Estimates for ideal, clean interfaces

surrogate r²SCAN+rVV10 gives ZrSi2-type HfGe2 (010) deposited on cubic Cu3VS4 (110) (remark: this method failed a lab check: work of separation) a work of separation W_sep of 1.23 J m⁻².
surrogate r²SCAN+rVV10 gives Fm-3m Al(111) on I-42d AgGaS2(103) (remark: this method failed a lab check: work of separation) a work of separation W_sep of 1.17 J m⁻².